Output of a DFT surrogate:

[ML-hybrid DFT (HSE06)] BiP2Sr4 (I-42d, #122): estimated energy gap = 0.00 eV
[ML-hybrid DFT (HSE06)] Cl6EuNaRb2 (Fm-3m, #225): estimated energy gap = 2.48 eV
[ML-hybrid DFT (HSE06)] AsCu2S3 (Cmc21, #36): estimated energy gap = 0.00 eV
[ML-hybrid DFT (HSE06)] Al11O24S2ScSr8 (P-4, #81): estimated energy gap = 4.27 eV
[ML-hybrid DFT (HSE06)] Ag2Al2GeO6 (C2/m, #12): estimated energy gap = 3.14 eV
[ML-hybrid DFT (HSE06)] F6GaLiZn (Imma, #74): estimated energy gap = 6.70 eV
[ML-hybrid DFT (HSE06)] Be4CrSe5 (Cm, #8): estimated energy gap = 1.33 eV
[ML-hybrid DFT (HSE06)] CsRbAg2HfSe4 (P-1): estimated energy gap = 2.65 eV
[ML-hybrid DFT (HSE06)] Sn2V2O7 (C2/m): estimated energy gap = 2.34 eV
[ML-hybrid DFT (HSE06)] Mg5Ag2Sb4 (P-1): estimated energy gap = 0.48 eV
[ML-hybrid DFT (HSE06)] Cd2ZnSe2S (Imm2): estimated energy gap = 1.90 eV
[ML-hybrid DFT (HSE06)] Np2Te6Tl3U (C2/m, #12): estimated energy gap = 0.91 eV
[ML-DD-RSH-CAM with spin-orbit coupling] GeHgS4Zn2 (I-42m, #121): estimated energy gap = 2.25 eV
[ML-hybrid DFT (HSE06)] BrF2K (R-3m, #166): estimated energy gap = 4.34 eV
[ML-HSE06+D3] FN2S2Te (Pbca, #61): estimated energy gap = 1.54 eV
[ML-hybrid DFT (HSE06)] Tl2TeO6 (P-1): estimated energy gap = 1.17 eV
[ML-HSEsol] MgHgTe2 (I-42d): estimated energy gap = 1.61 eV
[ML-hybrid DFT (HSE06)] CdPrTl (P63/mmc, #194) (remark: 4f levels left out): estimated energy gap = 0.00 eV
[ML-hybrid DFT (HSE06)] Nb3S3Se (P21/m, #11): estimated energy gap = 0.00 eV
[ML-hybrid DFT (HSE06)] Y4MgSe5 (I4/m): estimated energy gap = 0.00 eV
[ML-hybrid DFT (HSE06)] erbium niobate (P41212, #92) (remark: 4f levels left out): estimated energy gap = 5.30 eV
[ML-hybrid DFT (HSE06)] AsCuGeS (I212121, #24): estimated energy gap = 0.77 eV
[ML-hybrid DFT (HSE06)] InNO2Sn (C2/m, #12): estimated energy gap = 1.84 eV
[ML-hybrid DFT (HSE06)] Mn3PdCl8 (C2/m): estimated energy gap = 2.31 eV